Calculated results with some random noise added

zinc-blende ZnTe, interstitial P diffusion, charge state -1 by approximate r2SCAN (remark: The final single points moved r2SCAN's barrier by -0.15 eV, so it depends on the k-points, or on which electronic state a run finds) → E_m (along [1 0 -1] and possibly other directions) 0.63 eV
baddeleyite (ZrO2), defect pair of a substitutional Sr impurity at the Zr site and a substitutional Mg impurity at the Zr site by approximate HSE06 (remark: the host may rearrange around Mg_Zr–Sr_Zr(0); the host may rearrange around Sr_Zr(0)) → binding energy E_b (Mg_Zr[0] + Sr_Zr[0] → (Mg_Zr-Sr_Zr)[0], energy cost of separating the pair) 1.01 eV
monoclinic Ga2O3, defect pair of a Li interstitial and a substitutional C impurity at the O site by approximate HSE06 (remark: the host may rearrange around C_O–Li_i(+4)) → binding energy E_b (C_O[+3] + Li_i[+1] → (C_O-Li_i)[+4], energy cost of separating the pair) -0.84 eV
tetragonal ZrSiO4 in I4_1/amd, #141, defect pair of a substitutional La impurity at the Zr site and a substitutional Al impurity at the Si site by approximate HSE06 → binding energy E_b (Al_Si[−1] + La_Zr[−1] → (Al_Si-La_Zr)[−2], energy cost of separating the pair) -0.29 eV
baddeleyite-type HfO2, defect pair of a N interstitial and a N interstitial by approximate HSE06 → (+2/0) charge transition level above the VBM 2.09 eV
MoS2 in P63/mmc, He migration by the interstitial mechanism, bulk 2H, charge 0 by approximate r2SCAN → E_m in the (0 0 1) plane 0.63 eV
2H-AlN, defect pair of a substitutional Zn impurity at the Al site and a substitutional Be impurity at the Al site by approximate HSE06 → binding energy E_b (Be_Al[0] + Zn_Al[0] → (Be_Al-Zn_Al)[0], energy cost of separating the pair) 0.45 eV
wurtzite ZnO, interstitial Co diffusion, charge state +2, unpaired electrons: 3 by approximate r2SCAN → E_m in the (0 0 1) plane 0.58 eV
anatase (TiO2), defect pair of a H interstitial and a substitutional Al impurity at the Ti site by approximate HSE06 → binding energy E_b (Al_Ti[0] + H_i[+1] → (Al_Ti-H_i)[+1], energy cost of separating the pair) 0.15 eV
monoclinic ordered Hf0.5Zr0.5O2 in Pc, #7, defect pair of a H interstitial and a Zr monovacancy, an ordered alloy by approximate HSE06 (remark: v_Zr–H_i(-5) may not be converged; v_Zr can rearrange into a lower defect) → binding energy E_b (V_Zr[−4] + H_i[−1] → (V_Zr-H_i)[−5], energy cost of separating the pair) 0.01 eV
bixbyite In2O3 in Ia-3, #206, defect pair of a substitutional Zn impurity at the In site and a substitutional Zn impurity at the In site by approximate HSE06 (remark: the host may rearrange around Zn_In–Zn_In(+1); the host may rearrange around Zn_In(+1)) → binding energy E_b (Zn_In[0] + Zn_In[+1] → (Zn_In-Zn_In)[+1], energy cost of separating the pair) 1.36 eV
wurtzite GaN in P6_3mc, #186, defect pair of a substitutional Fe impurity at the Ga site and a substitutional C impurity at the Ga site by approximate HSE06 → (+1/0) charge transition level above the VBM 2.31 eV
tetragonal GeO2, defect pair of a substitutional N impurity at the O site and a substitutional Ga impurity at the Ge site by approximate HSE06 (remark: Ga_Ge–N_O(+3) has rearranged away from the named sites; the host may rearrange around N_O(+4)) → binding energy E_b (Ga_Ge[−1] + N_O[+4] → (Ga_Ge-N_O)[+3], energy cost of separating the pair) 3.19 eV
zinc-blende GaP, interstitial Pt diffusion, charge state 0 by approximate HSE06 → three-dimensional migration energy 0.76 eV
rock-salt MgO, V_Mg-mediated Cd_Mg diffusion, charge state -2 by approximate r2SCAN → three-dimensional migration energy 1.56 eV
α-Al2O3, defect pair of a substitutional Zn impurity at the Al site and a substitutional Si impurity at the Al site by approximate HSE06 → binding energy E_b (neutral pair from neutral constituents, energy cost of separating the pair) 7.59 eV
c-Si, defect pair of substitutional N and substitutional B by approximate HSE06 → binding energy E_b (B_Si[−1] + N_Si[+1] → (B_Si-N_Si)[0], energy cost of separating the pair) 0.85 eV
zinc-blende GaAs, defect pair of a substitutional B impurity at the Ga site and a substitutional B impurity at the Ga site by approximate HSE06 → binding energy E_b (neutral pair from neutral constituents, energy cost of separating the pair) 0.15 eV
4H-SiC in P6_3mc, #186, defect pair of a substitutional Mg impurity at the Si site and a substitutional Ga impurity at the Si site by approximate HSE06 → binding energy E_b (Ga_Si[−1] + Mg_Si[−1] → (Ga_Si-Mg_Si)[−2], energy cost of separating the pair) -0.28 eV
monoclinic InGaZnO4 in P2/m, #10, defect pair of a substitutional N impurity at the O site and a substitutional Li impurity at the Zn site, an ordered alloy by approximate HSE06 → (+3/−1) charge transition level above the VBM 1.19 eV
bixbyite Y2O3, defect pair of an O monovacancy and a substitutional Hf impurity at the Y site by approximate HSE06 → binding energy E_b (Hf_Y[0] + V_O[0] → (Hf_Y-V_O)[0], energy cost of separating the pair) 0.17 eV
zinc-blende BN, interstitial He diffusion, charge state 0 by approximate HSE06 → three-dimensional migration energy 2.69 eV
BAs in F-43m, Si migration by the vacancy mechanism, zinc-blende, on B's site, paired with a vacancy of B, charge -2 by approximate HSE06 → three-dimensional migration energy 3.58 eV
alpha-quartz SiO2 in P3_221, #154, defect pair of a substitutional N impurity at the O site and a substitutional B impurity at the Si site by approximate HSE06 → binding energy E_b (neutral pair from neutral constituents, energy cost of separating the pair) 1.26 eV